Machine-learning estimates

orthorhombic ScSe3 (Cmcm) | ML-r2SCAN meta-GGA | enthalpy of formation: -1.2 eV per atom
amorphous GeSiCTe (atomic ratio Ge:Si:C:Te = 12:57:20:11) | ML-r2SCAN with HSE06's shift (remark: a learned potential made the glass; this method failed a lab check) | predicted Tauc bandgap E_g: 1.3 eV
triclinic KAlTi2O6 (P-1), temperature: 300 | ML-r2SCAN meta-GGA | average lattice thermal conductivity κ_L at room temperature without isotope scattering (Boltzmann transport equation, r2SCAN): 5 W/(m·K)
tetragonal ScTa6Sn2S12 (I4/mmm) | ML-r2SCAN meta-GGA | intraband plasma frequency: 2.3 eV
Zr3Hg6PtPb2 (P21/m), (100) surface | ML-r2SCAN meta-GGA | vacuum work function: 4.1 eV
BaLaSi4N7 (P63mc) | ML-r2SCAN+rVV10 | K_0: 176 GPa
Mg13V2Cu3O21 (P63/mmc), (21-30) surface | ML-r2SCAN+U | surface energy σ: 1.5 J/m²
monoclinic Nb14In14Fe3SiC7 (C2/m) | ML-r2SCAN meta-GGA | predicted energy gap: 0.0 eV
orthorhombic RbSrInO3 (Cmcm) | ML-r2SCAN meta-GGA | CBM effective mass: 0.4 mₑ
trigonal KGaPH (P3m1) | ML-HSE06 hybrid DFT | predicted energy gap: 2.6 eV
interface between Ti2Ga and InP (110) | ML-r2SCAN with HSE06 band edges (remark: this method failed a lab check) | n-type Schottky barrier height: 0.3 eV
monoclinic HfAg3Hg (P21/m), (001) facet | ML-r2SCAN meta-GGA | vacuum work function: 4.3 eV
Y2Co3Ge2 (R3m) | ML-r2SCAN meta-GGA | predicted energy gap: 0.0 eV
rhombohedral ZnTcO3F3 (R3) | ML-r2SCAN+rVV10 | hole effective mass m_p*: 7 mₑ
stack with a mixed oxide of silver (75%) and gadolinium (25%) between amorphous SiO2 and amorphous HfO2 | ML-r2SCAN meta-GGA (remark: a learned potential made the glass; this method failed a lab check; the HfO2 is largely crystalline) | threshold-voltage change (ΔV_TH): -0.89 V
cubic HfMoSn4 (F-43m), (211) facet | ML-r2SCAN meta-GGA | surface energy σ: 0.8 J/m²